Predictions of a model fitted to DFT for real and hypothetical materials.

Calculations on Cu<sub>3</sub>La<sub>2</sub>Rh<sub>2</sub> (C2/m) with ML-r2SCAN yield a reflectance at 450 nm of 52 %.